Compound  Symmetry  Case  Method  Result
TiGa₂ZnO₆  Cm  -  ML-r2SCAN meta-GGA  m*_pol (electron) 3.62 m₀
SnPd₁₅Ti₄  P4/mmm  -  ML-r2SCAN meta-GGA  ρ × λ (best axis) 33.6 ×10⁻¹⁶ Ω m²
Cu₂Ga₄In₂Te₃Se₄S  P1̄  temperature: 300 K  ML-r²SCAN+rVV10  percentage contribution of four-phonon processes to the scattering of heat-carrying phonons 12.6
Pd₅Ir₄Mo₂Sn₄Zn₅  Cmcm  -  ML-r2SCAN meta-GGA  smallest principal Drude plasma energy ħω_p 2.16 eV